Properties predicted by machine learning for materials that may not exist (not simulated directly)

- Ca2MgZn [P4/mmm]: ML-r2SCAN+rVV10 density of states at the Fermi energy 0.68 per eV per atom